The following values are all machine-learning estimates of the named functional's results, rather than calculations or measurements. Some random noise has been added.

The ML-predicted HSE06 functional places the defect-defect binding energy for W at a site normally held by Ge with vanadium substituting for Ge as its nearest neighbour in SiGe, ordered as zinc blende (the real alloy is random) (remark: all defects neutral) at 1.1 eV.
Entry for one Co atom in an interstitial position immediately neighbouring S at an interstitial site in GaSb (F-43m) (remark: all defects neutral): ML-predicted HSE06 defect-defect binding energy = 1.2 eV.
Density functional theory with ML-predicted HSE06 puts the interstitial trapping energy (energy before capture minus energy after, neutral charge states throughout) for the Ru interstitial trapped by a vacancy whose nearest neighbours include one Mg in Ge at about 2.9 eV.
Going by ML-predicted r2SCAN, the dopant segregation energy for substitutional P on the Si site at the plane of contact between Ca5Ge3 and Si(110) (remark: an idealized interface) should be -1.08 eV.
The ML-predicted HSE06 defect binding energy (pair and separate parts all uncharged, positive means bound) for one Ta atom in place of a host Ga atom as a nearest neighbour of a vacancy left by a missing P atom in zinc-blende GaP is 1.8 eV.
Estimated segregation energy (energy change on moving the dopant from inside the semiconductor to its most stable interface site) for an interface between Ti5Si3 and Ge(110) containing one Ni atom in an interstitial position (remark: an idealized interface) (ML-predicted r2SCAN): -2.8 eV.
The predicted defect-pair binding energy for substitutional Cu on the Si site and the Si monovacancy in adjacent positions in the hafnon, HfSiO4 lattice (remark: all defects neutral), using ML-predicted HSE06, is 1.5 eV.
For the Ga_Si substitutional defect at the boundary between SiGe(001) and a film of YRh2 (relaxed from COD 1537870) (remark: an idealized interface), we find the ML-predicted r2SCAN interfacial segregation energy to be about -0.9 eV.
The binding energy (energy released when two neutral defects form a neutral pair) that ML-predicted HSE06 assigns to a pair of adjacent defects in Cu2O comprising one N atom in place of a host O atom and an interstitial N atom is 1.18 eV.
Checked the ML-predicted r2SCAN bulk-to-interface transfer energy (dopant energy at the best interface site minus that in the semiconductor) for the vanadium interstitial at the Pd/Si(110) interface (remark: an idealized interface) and got about -1.94 eV.
